Estimates, from a fitted model

yeah Cr2SiS4 has an ML-estimated bulk modulus of 39.6 GPa
yeah Na3Sr4Ta3Cu6O19 has an ML-estimated bulk modulus of 136 GPa
yeah K0.5Rb0.5O2 has an ML-estimated bulk modulus of 23.8 GPa
yeah K2PdXe2F8 has an ML-estimated bulk modulus of 20.2 GPa
yeah BaInAu2 has an ML-estimated bulk modulus of 55 GPa
yeah Ba0.75Ca0.25Pt2 has an ML-estimated bulk modulus of 101 GPa
yeah Ti2As4H2O15 has an ML-estimated bulk modulus of 45.6 GPa
yeah CaPt2Si2 [I4/mmm, No. 139] has an ML-estimated bulk modulus of 195 GPa